Values estimated by a neural network for materials that may not exist (not simulated directly)

| Compound | Space group | Case | Theory | Remark | Result |
|---|---|---|---|---|---|
| Co3Ba12Sb2PO24 | P21/c | at 300 K | ML-r²SCAN+U | - | monoisotopic lattice thermal conductivity 1.0 W/m·K |
| (103) Zn3Fe2 surface | I4/mmm | - | ML-r2SCAN | - | vacuum work function 4.3 eV |
| AlAs1−xSbx (x = 0.125)/In0.0625Al0.4375Ga0.5As interface, (001) orientation, at the in-plane lattice constant of AlAs | - | - | ML-HSE06+SOC | this method failed a lab check | band offset CBM(In0.0625Al0.4375Ga0.5As) − CBM(AlAs0.875Sb0.125) 0.2 eV |
| cadmium(0001) bonded to sodium tantalate (010) (orthorhombic perovskite type) | - | - | ML-r²SCAN+rVV10 | this method failed a lab check | ideal work of separation 0.5 J m-2 |